Estimated by a model fitted to DFT

wurtzite ZnO, F_i defect and Li occupying one Zn site side by side
functional: ML-HSE06
fixed-charge binding energy (q = -2): -0.25 eV

ferroelectric orthorhombic HfO2, complex of the Te-on-O substitution and the H_i defect at nearest-neighbour separation
functional: ML-estimated HSE06
binding energy of the complex formed via Te_O(+4) + H_i(+1) → Te_O–H_i(+5): -0.26 eV